Machine-learning estimates, not calculations

{"compound": "diamond-cubic germanium", "space_group": "Fd-3m", "system": "F_Ge–Ru_Ge pair", "method": "estimated HSE06", "pairing energy (energy cost of separating the pair) for F_Ge^{0} + Ru_Ge^{+} ⇌ (F_Ge-Ru_Ge)^{+} [eV]": 1.79}
{"compound": "cubic yttrium oxide", "space_group": "Ia-3", "system": "C_Y–Se_O pair", "method": "estimated HSE06", "pairing energy (energy cost of separating the pair) for n-type limit, EF = Ec [eV]": 1.86}
{"compound": "BN", "space_group": "F-43m", "system": "Sb on B's site next to interstitial vanadium (V, which isn't a vacancy)", "method": "estimated HSE06", "pairing energy (energy cost of separating the pair) for Sb_B^{2+} + vanadium_i^{2+} ⇌ (Sb_B-vanadium_i)^{4+} [eV]": -1.92}
{"compound": "C", "space_group": "Fd-3m", "system": "Be on C's site next to interstitial Co", "method": "ML-HSE06", "pairing energy (energy cost of separating the pair) for neutral pair from neutral constituents [eV]": 5.86}
{"compound": "zinc-blende gallium arsenide", "system": "La_Ga–Cr_i pair", "method": "estimated HSE06", "pairing energy (energy cost of separating the pair) for EF = Ev + Eg/2 [eV]": 0.21}
{"compound": "rutile germanium dioxide", "system": "Ca_Ge–Mo_Ge pair", "method": "ML-predicted HSE06", "pairing energy (energy cost of separating the pair) for Ca_Ge^{0} + Mo_Ge^{2+} ⇌ (Ca_Ge-Mo_Ge)^{2+} [eV]": 0.72}
{"compound": "zinc-blende GeSi", "system": "O_Si–O_i pair, alloy in an ordered configuration", "method": "ML-estimated HSE06", "pairing energy (energy cost of separating the pair) for EF = Ev + Eg/2 [eV]": 1.08}
{"compound": "4H-silicon carbide", "space_group": "P63mc", "system": "Cu_C–Mg_Si pair", "method": "ML-HSE06", "pairing energy (energy cost of separating the pair) for Cu_C^{+} + Mg_Si^{0} ⇌ (Cu_C-Mg_Si)^{+} [eV]": 2.42}